Machine-learning estimates, not calculations

ML-predicted r2SCAN+rVV10 predicts that a SrZn2P2(10-11)/CaMg2Bi2(0001) stack has an ideal work of separation (W_sep) of 0.82 J m-2.
ML-predicted r2SCAN+rVV10 predicts that Cd(0001) on a Co-terminated CoSi(111) substrate (remark: this method has passed no lab check, and failed one on pairs that react) has a separation work of 1.66 J m-2.